Estimates for ideal, clean interfaces

At the ML-r²SCAN+rVV10 level, Pmmn Ag3Sn(100) on Cmcm TiSi2(010) shows an interface separation energy of 2.2 J m-2.

At the ML-r²SCAN+rVV10 level, a cubic Fe(100)/tetragonal BaTe3(001) junction (remark: this method failed a lab check: work of separation) shows an interface separation energy of 1.9 J m-2.

At the ML-r²SCAN+rVV10 level, a MgAgAs-type HoAuSn(110)/cubic VFeSb(110) junction shows an interface separation energy of 2.5 J m-2.

According to ML-r²SCAN+rVV10, a cubic Nb3Ge(110)/α-W(110) junction has an interface separation energy of 4.8 J m-2.

At the ML-r²SCAN+rVV10 level, a hexagonal Zr(0001)/monoclinic Ir4Si5(001) junction shows an interface separation energy of 4 J m-2.

According to ML-r²SCAN+rVV10, a cubic CoSi2(111)/tetragonal AgTcO4(112) junction (remark: this method failed a lab check: work of separation) has an interface separation energy of 2 J m-2.

According to ML-r²SCAN+rVV10, a tetragonal MnAl(001)/B1 MgO(100) junction (remark: this method failed a lab check: work of separation) has an interface separation energy of 1 J m-2.

At the ML-r²SCAN+rVV10 level, a TaN(10-10) (P-6m2)/NaCl-type TbTe(100) junction shows an interface separation energy of 1.3 J m-2.

According to ML-r²SCAN+rVV10, I4/mmm MoSi2(001) on Cmcm NiB(010) has an interface separation energy of 3.1 J m-2.

According to ML-r²SCAN+rVV10, an orthorhombic BiInO3(010)/tetragonal PbTiO3(100) junction has an interface separation energy of 1.6 J m-2.

At the ML-r²SCAN+rVV10 level, a hexagonal Cd(10-10)/cubic YPd3(110) junction shows an interface separation energy of 3 J m-2.

At the ML-r²SCAN+rVV10 level, a face-centered cubic Pd(110)/hexagonal Co(10-10) junction shows an interface separation energy of 4.1 J m-2.

According to ML-r²SCAN+rVV10, a cubic Ge(110)/cubic SiC2N4(110) junction has an interface separation energy of 0.9 J m-2.

At the ML-r²SCAN+rVV10 level, a tetragonal CuAl2(110)/orthorhombic CrB(010) junction shows an interface separation energy of 4.4 J m-2.

According to ML-r²SCAN+rVV10, Pmc21 AlGaN2(100) [wurtzite (11-20)] on F-43m ScPdSb(110) has an interface separation energy of 1.8 J m-2.

At the ML-r²SCAN+rVV10 level, a Ba(110) coating on Hf-terminated HfB2(0001) (remark: this method has passed no lab check, and failed one on pairs that react) shows a work of interfacial separation per unit area of 1.8 J m-2.

At the ML-r²SCAN+rVV10 level, a hexagonal Ta2GaC(0001)/cubic ThN(100) junction shows an interface separation energy of 2.6 J m-2.

At the ML-r²SCAN+rVV10 level, Fm-3m GeTe(111) on P-3m1 CaMg2As2(0001) shows an interface separation energy of 0.7 J m-2.

At the ML-r²SCAN+rVV10 level, a tetragonal WSi2(001)/cubic GaSb(100) junction (remark: this method failed a lab check: work of separation) shows an interface separation energy of 1.8 J m-2.

At the ML-r²SCAN+rVV10 level, a tetragonal NbTe4(111)/cubic TaIr3(111) junction shows an interface separation energy of 2.4 J m-2.

At the ML-r²SCAN+rVV10 level, P42/mnm TaO2(110) on Pm-3m ThRh3(111) shows an interface separation energy of 2.2 J m-2.

According to ML-r²SCAN+rVV10, P3121 IrGe4(0001) on P63/mmc Zr2InN(0001) has an interface separation energy of 3.9 J m-2.

At the ML-r²SCAN+rVV10 level, R-3 Pd20Te7(11-20) on P42/mnm MoO2(100) shows an interface separation energy of 0.9 J m-2.

According to ML-r²SCAN+rVV10, a hexagonal Ru(0001)/zircon-type TbPO4(100) junction (remark: this method failed a lab check: work of separation) has an interface separation energy of 1 J m-2.